Estimates for ideal, clean interfaces

We ran ML-r2SCAN+rVV10 on YPt2 (100) grown on K (111) and found that its work of separation is 1.22 J/m². We ran ML-r2SCAN+rVV10 on V3Si (100) grown on Rb2S (110) (remark: this method failed a lab check: work of separation) and found that its work of separation is 1 J/m².